SrSi4O9 [P2/c], (100) surface, from the bulk band edges | ML-HSE06 | valence band maximum below the vacuum level: 7.45 eV
B2Te8PtS15 [P41] | ML-r2SCAN+rVV10 | average electron effective mass: 1.52 m_0
ordered Rb$_{0.5}$K$_{0.5}$C [No. 62] | ML-r2SCAN | static relative permittivity: 6.8
Cd1 In3 N5 Sn1 [No. 20] | ML-r2SCAN | estimated VBM–CBM gap: 0.00 eV